These calculated values have been blurred a little, so none is exact

According to approximate HSE06 hybrid DFT, the Cl-Hf pair (Cl_O–Hf_Al) in α-Al2O3 has a (2+/+) level relative to the valence band maximum of 5.22 eV.
At the approximate HSE06 hybrid DFT level, vacancy-mediated N diffusion on the Si sublattice in diamond-cubic Si (neutral, unpaired electrons: 1) (remark: The program warned of excitonic_instability at the lowest form or on the highest hop, so an electronic state may not be the lowest) shows a migration barrier in all three dimensions of 3.32 eV.